Estimated by a model fitted to DFT

Crystal  Theory  Work of separation (WoS) [J/m2]
P4/mmm TiAl(110) on Fm-3m Pd(111)  surrogate r2SCAN+rVV10  4.7
hexagonal PtSb(101̄1)/tetragonal Mo₃B₂(110)  surrogate r2SCAN+rVV10  3.6